{"compound": "Sn-Zr-Zn-O glass (cation ratio Sn:Zr:Zn = 59:24:17)", "method": "ML-r2SCAN+rVV10", "remark": "a learned potential made the glass", "modulus of elasticity [GPa]": 126}
{"compound": "FeMnSi", "space_group": "Pnma, orthorhombic", "system": "neutral manganese vacancy (V_Mn), under manganese-rich conditions", "method": "ML-DFT-r2SCAN", "E_f [eV]": 1.9}
{"compound": "NaBaSb", "space_group": "P63/mmc", "system": "neutral Ba vacancy, Ba-rich", "method": "ML-r2SCAN+rVV10", "E_f [eV]": 3.9}
{"compound": "Hf2Ir3La (30-31)", "space_group": "P6/mmm, hexagonal", "method": "ML-DFT-r2SCAN", "surface energy [J/m²]": 1.8}
{"compound": "NdRhGaO2", "space_group": "P63/mmc", "system": "(10-12) surface", "method": "an ML model of the study of adsorption in HSE06+D4 (starting from r2SCAN's structures)", "E_ads(N) from HSE06+D4 [eV]": 0.2}
{"compound": "Mg2O4Si", "space_group": "Pnma, orthorhombic", "system": "manganese atom occupying a magnesium lattice site (Mn_Mg), Δμ at the growth limit of lowest defect ΔH_f", "method": "ML-r2SCAN with HSE06 band edges", "remark": "further charges may be stable", "formation energy for E_F in the middle of the band gap [eV]": 0.0}
{"compound": "CuNi3Sc2", "space_group": "P63/mmc, hexagonal", "method": "ML-DFT-HSE06", "predicted VBM–CBM gap [eV]": 0.0}
{"compound": "Cu7Sn6", "space_group": "R32", "system": "(11-20) surface", "method": "ML-RPBE", "adsorption energy of atomic hydrogen at the GGA-RPBE level [eV]": 0.0}
{"compound": "SiGe (Ge fraction 0.375)/ZnSeTe (Te fraction 0.625) heterojunction, pseudomorphic on Ge(001)", "method": "ML-HSE06 + SOC", "remark": "this method failed a lab check", "conduction band offset E_c(ZnSe0.375Te0.625) − E_c(Si0.625Ge0.375) [eV]": 0.7}
{"compound": "Hf2PdPt3TiZn3", "space_group": "Cmmm, orthorhombic", "method": "ML-DFT-r2SCAN", "bulk modulus [GPa]": 175}
{"compound": "YSiTe", "space_group": "Pnma", "system": "Si and Y on each other's sites, charge: 0", "method": "ML-DFT-r2SCAN", "total energy change on exchanging the positions of two nearby atoms [eV]": 3.7}
{"compound": "BaNbFe2F13", "space_group": "I-4m2", "method": "ML-DFT-r2SCAN", "static dielectric constant": 10}
{"compound": "Y2C/β-Ga2O3 (010)", "method": "ML-r2SCAN with HSE06 band edges", "remark": "this method failed a lab check", "Schottky barrier to the conduction band [eV]": 0.1}
{"compound": "HgZnGe2As4", "space_group": "I-42m", "method": "ML-DFT-HSE06", "predicted VBM–CBM gap [eV]": 0.0}
{"compound": "CuZnZr", "space_group": "P-62m, hexagonal", "system": "Zn–Cu antisite pair, charge: 0", "method": "ML-DFT-r2SCAN", "total energy change on exchanging the positions of two nearby atoms [eV]": 0.4}
{"compound": "In0.25Al0.75As0.375P0.625/Al0.8125Ga0.1875As0.5625P0.4375 on GaAs(001)", "method": "ML-HSE06 + SOC", "remark": "this method failed a lab check", "valence band offset E_v(In0.25Al0.75As0.375P0.625) − E_v(Al0.8125Ga0.1875As0.5625P0.4375) [eV]": -0.1}
{"compound": "Zr", "space_group": "P6/mmm, hexagonal", "system": "isolated V impurity", "method": "ML-DFT-r2SCAN", "heat of solution with respect to the pure elemental solute [eV]": 0.6}
{"compound": "amorphous SiO2/HfO2 with an oxide layer of 50% Li and 50% Ti", "method": "ML-DFT-r2SCAN", "remark": "a learned potential made the glass; this method failed a lab check; the HfO2 is largely crystalline", "V_th shift [V]": -0.63}
{"compound": "Ag7Cd8Hg3S25Sb7", "space_group": "P212121, orthorhombic", "system": "cadmium vacancy (V_Cd)", "method": "ML-r2SCAN with HSE06 band edges", "remark": "further charges may be stable", "acceptor ionization energy (−/0) [eV]": 0.4}
{"compound": "Si-Ge-Sr-O glass (cation ratio Si:Ge:Sr = 63:32:5)", "method": "ML-r2SCAN+rVV10", "remark": "a learned potential made the glass", "modulus of elasticity [GPa]": 59}
{"compound": "As2Ba3O8", "space_group": "R-3m, rhombohedral", "system": "nickel atom occupying a barium lattice site (Ni_Ba), Δμ at the growth limit of lowest defect ΔH_f", "method": "ML-r2SCAN with HSE06 band edges", "remark": "further charges may be stable", "formation energy for E_F in the middle of the band gap [eV]": 1.6}
{"compound": "Ga6PdSn6W5 (010)", "space_group": "P21/c, monoclinic", "method": "an ML model of the study of adsorption in HSE06+D4 (starting from r2SCAN's structures)", "E_ads(Cl) from HSE06+D4 [eV]": -1.4}
{"compound": "Ba2O5W", "space_group": "C2/c, monoclinic", "method": "ML-GW (G₀W₀@r2SCAN)", "predicted VBM–CBM gap [eV]": 4.5}
{"compound": "Bi8MgPo9Y (011)", "space_group": "Pmmm, orthorhombic", "method": "ML-DFT-r2SCAN", "surface energy [J/m²]": 0.2}
{"compound": "body-centered tetragonal In", "system": "isolated S impurity", "method": "ML-DFT-r2SCAN", "heat of solution with respect to the pure elemental solute [eV]": 0.1}
{"compound": "LiTl2SbS4", "space_group": "I-4", "system": "neutral Li vacancy, Li-rich", "method": "ML-r2SCAN+rVV10", "E_f [eV]": 3.5}
{"compound": "NaNb2O4", "space_group": "P42/m", "method": "ML-DFT-PBEsol", "predicted VBM–CBM gap [eV]": 0.0}
{"compound": "Fm-3m NaF(100) on I-43d Zr3P4(100)", "method": "ML-r2SCAN+rVV10", "remark": "this method failed a lab check", "work of separation (WoS) [J/m²]": 0.6}
{"compound": "In0.25Ga0.75As0.125P0.875/Al0.25Ga0.75As on GaAs(110)", "method": "ML-HSE06 + SOC", "remark": "this method failed a lab check", "valence band offset E_v(In0.25Ga0.75As0.125P0.875) − E_v(Al0.25Ga0.75As) [eV]": -0.2}
{"compound": "Ag2CdSiSeS3", "space_group": "Pmn21", "method": "ML-DFT-r2SCAN", "clamped-ion permittivity ε_∞ computed with the r2SCAN functional": 6.1}
{"compound": "GaN with a Ga0.9La0.1O1.09N0.27 overlayer", "method": "ML-r2SCAN with hybrid band edges", "remark": "a learned potential made the glass; this method failed a lab check", "conduction band offset E_c(Ga0.9La0.1O1.09N0.27) − E_c(GaN) [eV]": 0.4}
{"compound": "I4/mcm TlInSe2(110) on I41/amd NbBO4(100)", "method": "ML-r2SCAN+rVV10 with HSE06 band edges", "valence band offset E_v(TlInSe2) − E_v(NbBO4) [eV]": 3.9}